Neural-network predictions for real and hypothetical materials (not first-principles results).

Mg-Hf-Nb compound MgHf2Nb [P4/mmm] by ML-DFT (r2SCAN) → plasma frequency 4.22 eV
SrBi2Se4 (strontium bismuth selenide) [Pnma], substitutional F impurity at the Se site by ML-r2SCAN with HSE06 band edges (remark: further charges may be stable) → transition level above valence band (+1/0) 1.45 eV
PSe [Cmc21] by ML-hybrid DFT (HSE06) → electronic permittivity 5.87
largely disordered NiMg/amorphous HfO2 interface by ML-DFT (r2SCAN) (remark: a learned potential made the glass) → unrelaxed work of separation 3.09 J/m²
Pr3Si3Te7Ir2Rh [P1] by ML-DFT (r2SCAN) → electronic permittivity by r2SCAN 16.1
As2K2Ni4P [I-4m2], (001)-oriented surface by ML-RPBE → adsorption energy of CO by RPBE -0.31 eV
GaN(0001) contacted by Ti5Si3 by ML-DFT (r2SCAN) → interface energy 0.38 J/m²
amorphous Si46La39Y15 oxide by an ML model of a learned potential → density 4.53 g/cm³
B2Ga2O7Sr [Cm], at 300 K by ML-DFT (r2SCAN) → isotopically pure lattice thermal conductivity 1.72 W/(m K)
Ge2Ir2O3 [P-1] by ML-hybrid DFT (HSE06) → predicted band gap 0.00 eV
Ti-Fe-Ni compound Ti8FeNi3 [P4/mmm] by ML-DFT (PBEsol) → predicted band gap 0.00 eV
NbSi3/amorphous Al2O3 interface by ML-DFT (r2SCAN) (remark: a learned potential made the glass) → unrelaxed work of separation 1.29 J/m²